Estimates, from a fitted model

ML-estimated electrical resistivity [μΩ cm]
Ru2LiO6: 256
CoInTiC: 50
In5Ta4Gd9: 105
NdRh3C: 58
ErC4Mo: 93
Pb13Rh4Ba3: 101
PrGe2Pd: 57
CoFeBaSb2: 121